Predictions of a model fitted to DFT for real and hypothetical materials (not first-principles results)

formula  space group  case  method  remark  result
Nb3Al/amorphous ZrO2 stack, interfacial oxygen 2 nm⁻²  -  -  ML-r²SCAN  a learned potential made the glass; this method failed a lab check  EWF 3.9 eV
TiCu9In2(10-14) surface  #166  -  ML-r²SCAN  -  γ_surf 1.5 J/m^2
Na2GeCdS4  #31  -  ML-r²SCAN  -  mh* 1.8 m0
N2Ir6Si  #164  -  ML-r²SCAN  -  unscreened plasma frequency 6.0 eV
AuTaS3  #63  -  ML-r²SCAN  -  intrinsic resistivity at 300 K 82 micro-ohm cm
BaLi2GeS4  #157  at 300 K  ML-r2SCAN+rVV10  -  lattice thermal conductivity κ_pure of isotopically pure material 2.2 W m⁻¹ K⁻¹
La3VO4(SnO4)  #146  -  ML-r²SCAN  -  high-frequency dielectric constant ε∞ 4.5
HgPO3F  P-1  (111) surface, from the bulk band edges  ML-r²SCAN  -  ionization potential (IP) 7.8 eV
amorphous Co20Se80  -  -  ML-r2SCAN+rVV10  a learned potential made the glass  Young's modulus 19 GPa
Ge19C4  #218  -  ML-r²SCAN  -  estimated energy band gap 0.0 eV
Sn7W16SiO64  #12  -  ML-HSE  -  estimated energy band gap 4.3 eV
Sn2SiSe4(011) surface  #11  -  ML-r2SCAN+rVV10  -  ionization potential (IP) 5.1 eV
Ag3TaTe4  P-43m  -  ML-r²SCAN  -  estimated energy band gap 1.5 eV
Cs2V3GaP5  #69  -  ML-r²SCAN  -  estimated energy band gap 0.0 eV
Dy3SbPSe  C2/m  (131) surface  ML-r2SCAN+rVV10  -  electron work function 3.2 eV
DyCu4In3O8  #1  -  ML-r2SCAN+U  -  mh* 5 m0
non-crystalline Mo76Mg21N3  -  -  ML-r²SCAN  a learned potential made the glass; the modulus is about 15% above a fully relaxed glass's  Young's modulus 129 GPa
CaTiGe2O6  #14  -  ML-HSE  -  estimated energy band gap 3.5 eV
BaCa2N2  #164  -  ML-r²SCAN  -  εs 31
Rh5Ir4Cu  P4/mmm  neutral Ir vacancy, Ir-rich  ML-r²SCAN  -  defect formation energy 1.5 eV
Cs3ReN3  #14  H at an interstitial site  an ML model of the study of a defect (r2SCAN, against HSE06's band edges)  further charges may be stable  defect formation energy at mid-gap under the most favorable growth conditions 1.1 eV
Zr3Fe4  R-3  -  ML-r²SCAN  without LO-TO splitting  highest optical phonon frequency at Γ 253 cm^-1
orthorhombic SrRuO3(101)/cubic Si(100) interface  -  -  ML-r2SCAN+rVV10  this method failed a lab check  work of separation per unit area 3.4 J/m^2
calcium gallate  #62  Be substituting for Ga  an ML model of the study of a defect (r2SCAN, against HSE06's band edges, with one trapped carrier's self-interaction removed)  further charges may be stable  defect formation energy at mid-gap under the most favorable growth conditions 1.5 eV